an ML model of a dielectric-dependent hybrid + SOC gives the junction between β-Ga₁.₂₅Al₀.₇₅O₃ and β-AlGaO₃ (substrate: β-AlIn₀.₂₅Ga₀.₇₅O₃(2̄01)) (remark: this method failed a lab check) a conduction band offset Ec(β-AlGaO₃) − Ec(β-Al₀.₇₅Ga₁.₂₅O₃) of 0.3 eV.

ML-r2SCAN meta-GGA predicts that LuPdSb [F-43m] has a low-frequency dielectric constant of 19.

ML-HSE06 hybrid DFT gives an AlSr₃Sb₃(100) slab [P2₁/c, no. 14] (from the bulk band edges) a VBM depth below vacuum of 3.8 eV.

ML-r2SCANh gives WNb₇Rb₇O₂₄ [R3, no. 146] a high-frequency dielectric constant ε∞ of 4.1.

ML-r2SCAN+rVV10 gives Mg₃LaAs₃ [P6₃mc, no. 186] (at a temperature of 300 K) a lattice contribution to thermal conductivity in the isotopically pure limit of 3 W/(m·K).

an ML model of a dielectric-dependent hybrid + SOC predicts that the junction between CaSnO₃ and LaIn₀.₅Al₀.₅O₃ (substrate: La₀.₅Y₀.₅ScO₃(001)) (remark: this method failed a lab check) has a conduction band offset Ec(LaAl₀.₅In₀.₅O₃) − Ec(CaSnO₃) of 2.1 eV.

ML-r2SCAN+rVV10 gives the Au–Pu exchange defect in PuAuS₂ [Pnma, no. 62] (charge: 0) a defect formation energy E_form of a closely spaced antisite pair of 2.2 eV.

ML-r2SCAN+rVV10 predicts that Pm-3m PrMg(110) on I41/amd GdVO4(100) (remark: this method failed a lab check) has a separation work of 1.6 J m-2.

ML-r2SCAN+rVV10 predicts that the (21-1) surface of Na7Zn3Sb3Se11 [C2/c] has a VBM depth below vacuum of 4.9 eV.

ML-r2SCAN+rVV10 predicts that amorphous Al56Co26B18 oxynitride with 82% N (remark: a learned potential made the glass) has a density ρ of 3.6 g/cm3.

ML-HSE06 + SOC gives the junction between In₀.₉₃₇₅Al₀.₀₆₂₅As₀.₈₇₅Sb₀.₁₂₅ and InSb (substrate: MgSe₀.₃₇₅Te₀.₆₂₅(001)) (remark: this method failed a lab check) a conduction band offset Ec(InSb) − Ec(In₀.₉₃₇₅Al₀.₀₆₂₅As₀.₈₇₅Sb₀.₁₂₅) of 0.7 eV.

an ML model of a learned potential gives melt-quenched amorphous Si₀.₆₃Al₀.₃₇O₁.₈₁₅ a density ρ of 2.4 g/cm3.

ML-r2SCAN+rVV10 predicts that TmMg(100) deposited on hexagonal MoTe₂(0001) (remark: this method failed a lab check) has a separation work of 1.3 J m-2.

ML-r2SCAN+rVV10 with HSE06 band edges gives PdSe₂ monolayer/Ca₂N (remark: this method failed a lab check) an n-type Schottky barrier of 0.9 eV.

ML-r2SCAN+rVV10 with HSE06 band edges gives a film of TaN(112̄0) (P6̄2m) on La₄Ti₃O₁₂(101̄4) (remark: this method failed a lab check) an n-type Schottky barrier of 1.8 eV.

ML-r2SCAN+rVV10 gives AcGeP₂Se₆ (2L) (remark: this method failed a lab check) an interfacial work of separation of 0.26 J m-2.

ML-r2SCAN+rVV10 predicts that melt-quenched amorphous Hf₀.₇₂Al₀.₂₄Si₀.₀₄OxNy (N/(N+O) = 0.5) (remark: a learned potential made the glass) has a density ρ of 8.5 g/cm3.

ML-r2SCAN+rVV10 gives C₁₂H₉FOTe₂ [P2₁, no. 4] an average electron effective mass of 4 m_e.

ML-r2SCAN+rVV10 predicts that WSSe monolayer (S side down)/PdBi₂ has an unrelaxed W_sep of 0.3 J m-2.

ML-r2SCAN+rVV10 gives Ge16SbH10O5F3 [P-1] an effective mass (holes) of 1.4 m_e.

ML-r2SCAN meta-GGA gives AlMg₂ [P6̄2m, no. 189] a ΔHf of 0.0 eV/atom.

ML-r2SCAN meta-GGA predicts that Cu₆Zn₅Al₇Hf [P2/m, no. 10] has an estimated band gap of 0.0 eV.

ML-r2SCAN+rVV10 with HSE06 band edges gives a lithium-on-zinc substitution in SnZn₂Se₄ [I4̄, no. 82] (at the chemical potential limit most favorable to the defect) (remark: further charges may be stable) a defect formation energy E^f for a mid-gap Fermi level of 0.3 eV.

an ML model of the study of adsorption in HSE06 (starting from r2SCAN's structures) predicts that an Y₃P₂S(121) slab [Immm, no. 71] has a hybrid-DFT (HSE06) adsorption energy for *S of -1.0 eV.

ML-r2SCAN meta-GGA gives Er2O2S [P-3m1] (at 300 K) a lattice contribution to thermal conductivity in the isotopically pure limit of 17 W/(m·K).

ML-r2SCAN meta-GGA predicts that potassium hexafluoronickelate (K₂NiF₆) [P6₃mc, no. 186] has an effective mass (holes) of 10 m_e.

ML-r2SCAN+U predicts that the (010) face of bismuth tantalate (BiTaO₄) [Pmmn, no. 59] has a VBM depth below vacuum of 5.4 eV.

ML-r2SCAN+rVV10 with HSE06 band edges gives a tetragonal BaTiO₃(100)/KErS₂(101̄4) junction (remark: 4f levels left out) a valence band offset Ev(BaTiO₃) − Ev(KErS₂) of -1.8 eV.

ML-r2SCAN+rVV10 gives P-6m2 InSe(0001) on P43212 SiO2(100) (remark: this method failed a lab check) a separation work of 0.8 J m-2.

ML-HSE06 hybrid DFT predicts that an Al₂YErO₆(012) slab [Pmc2₁, no. 26] (from the bulk band edges) (remark: 4f levels left out) has a VBM depth below vacuum of 7.9 eV.

ML-r2SCAN meta-GGA predicts that Ca5Pd2Sb2 [Cmce] has an estimated band gap of 0.0 eV.

ML-HSE06 hybrid DFT gives amorphous Ge24Sb27Si7Te42 (remark: a learned potential made the glass) an estimated energy gap excluding band tails of 1.3 eV.